Mg3Rh7Si2 (space group C2/m) by ML-r²SCAN → plasma frequency ωp 3.07 eV
BaSr5Ag4 (space group C2/m) by ML-r²SCAN → plasma frequency ωp 2.62 eV
Y3Tl16Te8O18 (space group C222) by ML-r2SCAN+rVV10 → plasma frequency ωp 1.25 eV
MoTc2Al (space group R-3m) by ML-r²SCAN → plasma frequency ωp 5.36 eV
HfIr2SnB (space group P4/nmm) by ML-r²SCAN → plasma frequency ωp 3.83 eV
Mg5Ir2Ag (space group Pbam) by ML-r²SCAN → plasma frequency ωp 4.13 eV
TaNi2Al5 (space group I4/mmm) by ML-r²SCAN → plasma frequency ωp 3.70 eV
Y2TiCuGe4 (space group P21/m) by ML-r²SCAN → plasma frequency ωp 2.97 eV
Mg2Zn8Cu (space group Immm) by ML-r²SCAN → plasma frequency ωp 6.75 eV
Re5Al8 (space group I4/m) by ML-r²SCAN → plasma frequency ωp 2.64 eV
Ba2CuBi2RhAu8 (space group Amm2) by ML-r²SCAN → plasma frequency ωp 3.26 eV
LaFe2Ir2 (space group Pm) by ML-r²SCAN → plasma frequency ωp 2.27 eV
SrZn11Ni (space group C2/m) by ML-r²SCAN → plasma frequency ωp 5.17 eV
SrCaAuN (space group Cmcm) by ML-r²SCAN → plasma frequency ωp 0.79 eV
Zr2RhP (space group Amm2) by ML-r²SCAN → plasma frequency ωp 3.67 eV
YRh2Al2 (space group P4/nmm) by ML-r²SCAN → plasma frequency ωp 4.13 eV